Properties predicted by machine learning

We ran ML-r²SCAN+U shifted to the HSE06 gap on monoclinic Fe3 Nb4 O16 Sr3 (P2₁/c) and found that its Abbe coefficient is 13.6. When triclinic B19 H13 N3 (P1̄) is calculated with ML-r²SCAN+rVV10 shifted to the HSE06 gap, the optical anisotropy Δn (589 nm) is 0.133.